Within ML-HSE06 + SOC, the Hg0.125Mg0.875S0.75Se0.25/Al0.5Ga0.5As0.375Sb0.625 interface, (001) orientation, at the in-plane lattice constant of InP (remark: this method failed a lab check) is found to have a valence band offset Ev(first layer) − Ev(second layer) of -2.0 eV.
the GaAs0.125P0.625Sb0.25/Ge0.46875Si0.53125 interface, (001) orientation, at the in-plane lattice constant of GaAs was studied in ML-HSE06 + SOC (remark: this method failed a lab check), where its valence band offset Ev(first layer) − Ev(second layer) equals -0.1 eV.
Within ML-HSE06 + SOC, the InAs/MgTe0.5625S0.4375 interface, (001) orientation, at the in-plane lattice constant of GaSb (remark: this method failed a lab check) is found to have a valence band offset Ev(first layer) − Ev(second layer) of 0.9 eV.
Within ML-HSE06 + SOC, GaAs0.1875Sb0.8125/GaSb on AlSb(001) (remark: this method failed a lab check) is found to have a valence band offset Ev(first layer) − Ev(second layer) of 0.0 eV.
Within ML-HSE06 + SOC, MgS0.875Te0.125/Si0.125Ge0.875 on InP(001) (remark: this method failed a lab check) is found to have a valence band offset Ev(first layer) − Ev(second layer) of -2.1 eV.
Within ML-HSE06 + SOC, the Si0.09375Ge0.84375Sn0.0625/Sn0.0625Si0.9375 interface, (110) orientation, at the in-plane lattice constant of Si (remark: this method failed a lab check) is found to have a valence band offset Ev(first layer) − Ev(second layer) of 0.8 eV.
Within ML-HSE06 + SOC, the Mg0.8125Hg0.1875Se/AlAs interface, (001) orientation, at the in-plane lattice constant of Hg0.1875Mg0.8125Se (remark: this method failed a lab check) is found to have a valence band offset Ev(first layer) − Ev(second layer) of -1.1 eV.
Within ML-HSE06 + SOC, GaAs/In0.5Ga0.5As on GaAs(001) (remark: this method failed a lab check) is found to have a valence band offset Ev(first layer) − Ev(second layer) of -0.2 eV.
Within ML-HSE06 + SOC, the In0.125Al0.875As0.25P0.75/Al0.75In0.25P interface, (110) orientation, at the in-plane lattice constant of GaP (remark: this method failed a lab check) is found to have a valence band offset Ev(first layer) − Ev(second layer) of 0.1 eV.
InAs0.8125P0.1875/In0.125Al0.75Ga0.125As0.75Sb0.25 on In0.25Al0.125Ga0.625As(110) was studied in ML-HSE06 + SOC (remark: this method failed a lab check), where its valence band offset Ev(first layer) − Ev(second layer) equals 0.2 eV.
Within ML-HSE06 + SOC, In0.4375Ga0.5625P/In0.875Ga0.125As on InP(001) (remark: this method failed a lab check) is found to have a valence band offset Ev(first layer) − Ev(second layer) of -0.3 eV.
Within ML-HSE06 + SOC, InAs0.0625P0.9375/In0.6875Ga0.3125As0.6875Sb0.3125 on InAs(001) (remark: this method failed a lab check) is found to have a valence band offset Ev(first layer) − Ev(second layer) of -0.5 eV.
Within ML-HSE06 + SOC, the In0.75Ga0.25As0.5625P0.4375/Al0.125In0.875P interface, (001) orientation, at the in-plane lattice constant of InP (remark: this method failed a lab check) is found to have a valence band offset Ev(first layer) − Ev(second layer) of 0.3 eV.
Within ML-HSE06 + SOC, the In0.125Al0.6875Ga0.1875As0.875P0.125/MgSe interface, (001) orientation, at the in-plane lattice constant of Al0.0625Ga0.9375As (remark: this method failed a lab check) is found to have a valence band offset Ev(first layer) − Ev(second layer) of 1.5 eV.
the AlSb0.125As0.875/AlP0.0625As0.9375 interface, (001) orientation, at the in-plane lattice constant of AlP was studied in ML-HSE06 + SOC (remark: this method failed a lab check), where its valence band offset Ev(first layer) − Ev(second layer) equals 0.4 eV.
the Cd0.8125Zn0.1875Se/Mg0.125Cd0.875S interface, (110) orientation, at the in-plane lattice constant of InP was studied in ML-HSE06 + SOC (remark: this method failed a lab check), where its valence band offset Ev(first layer) − Ev(second layer) equals 0.7 eV.